Q: What does ML-r²SCAN+rVV10 give for single-layer ZrS2 supported on HfN(100)?
A: The unrelaxed work of separation is 2.18 J/m².

Task: estimate the ML-r²SCAN+rVV10 result for monolayer BiOCl on VSe2.
Answer: unrelaxed work of separation 0.23 J/m²

Q: What does ML-r²SCAN+rVV10 give for monolayer PdSe2 on HfSiS?
A: The unrelaxed work of separation is 0.27 J/m².

Q: What does ML-r²SCAN+rVV10 give for single-layer Sb2Te3 supported on Ag(111)?
A: The unrelaxed work of separation is 0.83 J/m².

Task: estimate the ML-r²SCAN+rVV10 result for monolayer MoTe2 on Ag(100).
Answer: unrelaxed work of separation 0.79 J/m²

Q: What does ML-r²SCAN+rVV10 give for single-layer MoSe2 supported on NbS2?
A: The unrelaxed work of separation is 0.36 J/m².

Task: estimate the ML-r²SCAN+rVV10 result for single-layer WSSe (Se side down) supported on Ag(110).
Answer: unrelaxed work of separation 0.67 J/m²

Task: estimate the ML-r²SCAN+rVV10 result for single-layer SnS supported on HfN(100).
Answer: unrelaxed work of separation 1.93 J/m²

Q: What does ML-r²SCAN+rVV10 give for monolayer antimonene on Pd(110)?
A: The unrelaxed work of separation is 3.13 J/m².

Q: What does ML-r²SCAN+rVV10 give for single-layer SnSe2 supported on Ag(110)?
A: The unrelaxed work of separation is 1.09 J/m².

Task: estimate the ML-r²SCAN+rVV10 result for single-layer GaSe supported on Ta2Se.
Answer: unrelaxed work of separation 0.28 J/m²

Task: estimate the ML-r²SCAN+rVV10 result for single-layer Sb2Te3 supported on Pb(110).
Answer: unrelaxed work of separation 0.47 J/m²

Q: What does ML-r²SCAN+rVV10 give for monolayer MoS2 on Ti2CCl2?
A: The unrelaxed work of separation is 0.30 J/m².

Q: What does ML-r²SCAN+rVV10 give for single-layer Sb2Te3 supported on Ti3C2Cl2?
A: The unrelaxed work of separation is 0.22 J/m².

Task: estimate the ML-r²SCAN+rVV10 result for single-layer MoSSe (Se side down) supported on Sn(101).
Answer: unrelaxed work of separation 0.39 J/m²

Task: estimate the ML-r²SCAN+rVV10 result for monolayer GaSe on PtTe.
Answer: unrelaxed work of separation 0.28 J/m²

Task: estimate the ML-r²SCAN+rVV10 result for monolayer BiOBr on 1T-TaS2.
Answer: unrelaxed work of separation 0.24 J/m²

Task: estimate the ML-r²SCAN+rVV10 result for monolayer WSi2N4 on MoSi2(110).
Answer: unrelaxed work of separation 0.37 J/m²

Task: estimate the ML-r²SCAN+rVV10 result for single-layer MoSe2 supported on RhTe2.
Answer: unrelaxed work of separation 0.33 J/m²

Task: estimate the ML-r²SCAN+rVV10 result for monolayer PdSe2 on Mg(10-10).
Answer: unrelaxed work of separation 2.61 J/m²

Task: estimate the ML-r²SCAN+rVV10 result for single-layer GeS supported on Cu(110).
Answer: unrelaxed work of separation 1.72 J/m²

Q: What does ML-r²SCAN+rVV10 give for monolayer BiOCl on Au(100)?
A: The unrelaxed work of separation is 0.40 J/m².

Q: What does ML-r²SCAN+rVV10 give for monolayer BiOI on Pt(100)?
A: The unrelaxed work of separation is 0.97 J/m².

Q: What does ML-r²SCAN+rVV10 give for single-layer SnS2 supported on Ti(0001)?
A: The unrelaxed work of separation is 8.71 J/m².